{"compound": "amorphous (Ta2O5)0.352(In2O3)0.324(Al2O3)0.176(ZrO2)0.148", "method": "ML-r2SCAN", "remark": "a learned potential made the glass", "dielectric constant κ (static)": 16.4}